At the ML-r2SCAN meta-GGA level, Nd₂O₂(CN₂) (neodymium dioxymonocyanamide) in P-3m1 (calculated at 300 K) shows a phonon thermal conductivity of the isotopically pure crystal of 8.9 W m-1 K-1. At the ML-r2SCAN+U level, In₃₂O₄₇S in C2 (calculated at 300 K) shows a phonon thermal conductivity of the isotopically pure crystal of 6.6 W m-1 K-1. According to ML-r2SCAN+rVV10, W₂Si₃As₃S₄ in P-6 (temperature: 300) has an isotopically pure average lattice thermal conductivity at 300 K (r2SCAN, BTE) of 69 W m-1 K-1. According to ML-r2SCAN+U, chromium molybdenum fluoride (CrMoF₆) in R-3 (calculated at 300 K) has a phonon thermal conductivity of the isotopically pure crystal of 12.2 W m-1 K-1. According to ML-r2SCAN meta-GGA, lutetium aluminum selenide (LuAlSe₃) in Pnma has an isotopically pure average lattice thermal conductivity at 300 K (r2SCAN, BTE) of 1.84 W m-1 K-1. According to ML-r2SCAN+rVV10, AgZnAlF6 in P-31c (at 300 K) has a phonon thermal conductivity of the isotopically pure crystal of 1.90 W m-1 K-1. At the ML-r2SCAN meta-GGA level, Ba4RhSF9 in P-1 (at 300 K) shows a phonon thermal conductivity of the isotopically pure crystal of 1.28 W m-1 K-1. At the ML-r2SCAN meta-GGA level, SrAs₂O₆ in P-31m (temperature: 300) shows an isotopically pure average lattice thermal conductivity at 300 K (r2SCAN, BTE) of 13.7 W m-1 K-1. According to ML-r2SCAN+U, Cd₃OF₅ in P1 (calculated at 300 K) has a phonon thermal conductivity of the isotopically pure crystal of 1.79 W m-1 K-1. At the ML-r2SCAN meta-GGA level, sodium tin telluride (Na₂SnTe₄) in P2₁/c (calculated at 300 K) shows a phonon thermal conductivity of the isotopically pure crystal of 0.35 W m-1 K-1. At the ML-r2SCAN meta-GGA level, lutetium gadolinium oxide (LuGdO₃) in R-3c (temperature: 300) shows an isotopically pure average lattice thermal conductivity at 300 K (r2SCAN, BTE) of 3.7 W m-1 K-1. According to ML-r2SCAN meta-GGA, NiAl3O6 in C2/m (temperature: 300) has an isotopically pure average lattice thermal conductivity at 300 K (r2SCAN, BTE) of 25.7 W m-1 K-1. At the ML-r2SCAN meta-GGA level, yttrium lithium sulfide (YLi₃S₃) in P-31m (calculated at 300 K) shows a phonon thermal conductivity of the isotopically pure crystal of 5.2 W m-1 K-1. According to ML-r2SCAN+rVV10, bismuth magnesium telluride (Bi₂Mg₈Te₅) in P3m1 (calculated at 300 K) has a phonon thermal conductivity of the isotopically pure crystal of 2.13 W m-1 K-1. At the ML-r2SCAN meta-GGA level, Cs₂Sr(CO₃)₂ in R-3m (temperature: 300) shows an isotopically pure average lattice thermal conductivity at 300 K (r2SCAN, BTE) of 0.90 W m-1 K-1. At the ML-r2SCAN meta-GGA level, strontium silver chromium sulfide (SrAgCrS₃) in Cmcm (calculated at 300 K) shows a phonon thermal conductivity of the isotopically pure crystal of 1.71 W m-1 K-1. According to ML-r2SCAN meta-GGA, ScSnSbO₆ in Cmmm (temperature: 300) has an isotopically pure average lattice thermal conductivity at 300 K (r2SCAN, BTE) of 28.9 W m-1 K-1. According to ML-r2SCAN+rVV10, lithium indium copper sulfide (Li₃In₄CuS₈) in P2₁ has an isotopically pure average lattice thermal conductivity at 300 K (r2SCAN, BTE) of 4.5 W m-1 K-1. At the ML-r2SCAN meta-GGA level, Cu₂GeSiO₄ in Pmn2₁ shows an isotopically pure average lattice thermal conductivity at 300 K (r2SCAN, BTE) of 3.18 W m-1 K-1. According to ML-r2SCAN+rVV10, barium aluminum ruthenium oxide (Ba₅AlRu₂O₁₁) in Pnma (temperature: 300) has an isotopically pure average lattice thermal conductivity at 300 K (r2SCAN, BTE) of 2.29 W m-1 K-1. At the ML-r2SCAN+rVV10 level, Cs2Ba3Li14TiSe13 in C2/m (at 300 K) shows a phonon thermal conductivity of the isotopically pure crystal of 1.14 W m-1 K-1. At the ML-r2SCAN+rVV10 level, HfNCl in Pmmn (at 300 K) shows a phonon thermal conductivity of the isotopically pure crystal of 11.2 W m-1 K-1. According to ML-r2SCAN+D4, AlPO₃ in R-3 has an isotopically pure average lattice thermal conductivity at 300 K (r2SCAN, BTE) of 39 W m-1 K-1. At the ML-r2SCAN meta-GGA level, cadmium indium tin oxide (CdIn₂SnO₆) in Cc (calculated at 300 K) shows a phonon thermal conductivity of the isotopically pure crystal of 4.9 W m-1 K-1.